Estimated by a model fitted to DFT

Calculations on the PdCoO<sub>2</sub>(01-15) [R-3m]/scandium arsenide (100) [Fm-3m] interface with ML-r2SCAN+rVV10 yield a work of separation of 2.04 J/m².

Calculations on W(110) on CdF2(111) (fluorite structure) with ML-r2SCAN+rVV10 (remark: this method failed a lab check: a work of adhesion's change between two substrates) yield a work of separation of 1.38 J/m².